Output of a DFT surrogate for known or invented materials:

Crystal	Symmetry	Functional	Predicted Eg^dir [eV]
LaFeH5	Immm	ML-HSE06	2.6
KRb₈La₂Sb₃Te₂S	Pm	ML-HSE06	1.7
BeCl₂	R-3m	ML-r²SCAN+U+rVV10	6.8
Fe2Mo2O9	R-3c	ML-r²SCAN+U	2.8
Mg₂MnF₆	C2	ML-HSE06	5.7
TaVInO₆	Imm2	ML-r²SCAN+U	1.3
Cs₄Zn₂SnGe	Amm2	ML-r2SCAN	0.7
RbCd2ClO7	Ibam	ML-r2SCAN	2.5
Zn₃HfO₅	Pca2₁	ML-r2SCAN	2.1
La₂H₄S	R-3m	ML-HSE06	3.2
C₂₂H₂₉BO₄	P1	ML-HSE06	4.3
CuGeSe₃	C2/m	ML-r²SCAN+rVV10	0.5
AgPd(BaF4)2	C2/m	ML-r2SCAN	0.8
MoPI₂F₅	P1	ML-r²SCANh	2.3
K₃Zn₉Ni₈	P-1	ML-GW (G0W0@r²SCAN)	0.9
LiWSbO₆	Pna2₁	ML-HSE06	4.4